Surrogate-model predictions

compound  theory  remark  work of separation [J/m^2]
PbFCl-type barium hydride chloride (001) with a cuprite cuprous oxide (111) overlayer  ML-estimated r2SCAN+rVV10  -  0.71
rhombohedral Ba₃W₂O₉(01-12) with an orthorhombic Sr₂SnS₄(010) overlayer  ML-estimated r2SCAN+rVV10  -  0.85
orthorhombic Nb₃B₄(001) with a hexagonal dihafnium sulfide (10-12) overlayer  ML-estimated r2SCAN+rVV10  -  4.39
silicon carbide (100) [F-43m] with a bcc molybdenum(100) overlayer  ML-estimated r2SCAN+rVV10  this method failed a lab check: work of separation  5.38
R-3m Sb(0001) on Pnma YCuS2(001)  ML-estimated r2SCAN+rVV10  this method failed a lab check: work of separation  0.36
cubic lithium selenide (111) with a cubic TmAu(100) overlayer  ML-estimated r2SCAN+rVV10  this method failed a lab check: work of separation  0.9
cubic magnesium germanide (110) with an orthorhombic lanthanum gallate (001) overlayer  ML-estimated r2SCAN+rVV10  -  1.65
C-type lutetium oxide (100) with an α-Ta(100) overlayer  ML-estimated r2SCAN+rVV10  this method failed a lab check: work of separation  1.57
monoclinic Ag₂SiS₃(001) with a monoclinic lutetium niobate (110) overlayer  ML-estimated r2SCAN+rVV10  -  0.68
chalcopyrite CaGeN₂(100) with a tetragonal zirconia(001) overlayer  ML-estimated r2SCAN+rVV10  -  1.92
CdSb-type zinc monoarsenide (001) with a monoclinic niobium pentoxide (100) overlayer  ML-estimated r2SCAN+rVV10  -  0.58
gold(001) on C54-type titanium disilicide (111)  ML-estimated r2SCAN+rVV10  this method has passed no lab check, and failed one on pairs that react  2.29